At the ML-r2SCAN level, beta-V3S shows a phonon cut-off frequency ν_max of 437 cm⁻¹.
At the ML-r2SCAN+rVV10 level, Ba2ZrSe2S2 (Pnma) shows a phonon contribution to the Helmholtz free energy (T = 298 K) of -43 meV per atom.
At the ML-r2SCAN+U and HSE06 level, SrPbLaFeO6 (P21) shows an elastic stiffness C13 of 112 GPa.
At the ML-r2SCAN, against HSE06's band edges level, the Ge_{Al} defect in ZnAlPSe (R3m, #160) shows an ionization energy of the deepest defect level, measured from the nearer band edge of 0.6 eV.
According to ML-r2SCAN+rVV10, Al0.69Si0.25Ti0.06O0.6N0.7 glass (remark: a learned potential made the glass) has an average coordination number of the cations of 4.3.
According to ML-r2SCAN+U, La(SO4)(OH) (P21/c, #14) (absolute temperature 300 K) has a lattice component of thermal conductivity (κl) of 1.7 W m-1 K-1.
According to ML-r2SCAN, Ca2Sc4SiSe5 (P2/m) has a cohesive energy Ec of 4.9 eV/atom.
According to ML-r2SCAN, Nb4WGa5 intermetallic (P3121, #152) has an unscreened intraband plasma energy of 2.8 eV.
According to ML-r2SCAN+rVV10, potassium rhodium chloride (K3RhCl6) (C2/m, #12) has a cohesive energy Ec of 3.4 eV/atom.
At the ML-r2SCAN+rVV10 shifted to the HSE06 gap level, TaSiCl2OF4 (Immm, #71) shows a Δn(λ → ∞) of 0.3.
At the ML-r2SCAN+U level, potassium magnesium manganese oxide (KMg4Mn6O15) (Im-3m, #229) shows a logarithmic derivative of the magnetic moment with respect to volume of 0.3.
At the ML-r2SCAN+rVV10 level, K4Nb2OS10 (Pca21, #29) shows a splitting of the top two valence bands of 0.00 eV.
According to ML-r2SCAN+rVV10, Cd3SeTe2 (Fdd2) (at 300 K) has a κ_lat (c axis) of 2.5 W m-1 K-1.
At the ML-r2SCAN+rVV10 level, cobalt iridium sulfide (Co3IrS8) (C2/m, #12) shows a ρ0 × λ of 16 ×10⁻¹⁶ Ω m².
According to ML-r2SCAN, titanium manganese germanide (Ti4Mn2Ge5) (Ibam, #72) has a μ_0M_s of 0.01 T.
At the ML-r2SCAN+U level, yttrium scandium titanium oxide (Y4ScTi3O12) (P-1, #2) shows an elastic stiffness C44 of 84 GPa.
At the ML-r2SCAN+U level, KTiV(AsO4)3 (Cc, #9) shows an elastic stiffness C44 of 40 GPa.
At the ML-r2SCAN level, Mg3Ag3Au2 intermetallic (Pmmm, #47) shows a bulk-to-shear modulus ratio of 3.3.
At the ML-r2SCAN level, Y4MnTe7 (Cm) shows a splitting of the top two valence bands of 0.16 eV.
At the ML-r2SCAN level, Sr2AuMn4Sc3 intermetallic (P-4m2, #115) shows a mean interband ε″ (800–2500 nm) of 31.
At the ML-r2SCAN level, Ca2Zn3Ga3PtAu (P-3, #147) shows an imaginary part of the interband dielectric function at 2 eV of 15.
According to ML-r2SCAN, Sc4CoRh2Zn (R-3m) has a resistivity scaling figure of merit ρλ for the best axis of 20 ×10⁻¹⁶ Ω m².
According to ML-r2SCAN, Ba2Al9 intermetallic (Immm, #71) has an imaginary part of the interband dielectric function at 2 eV of 32.
At the ML-r2SCAN level, tantalum silicide (Ta20Si13) (C2/c, #15) shows a solar-weighted absorptance of an optically thick sample of 42 %.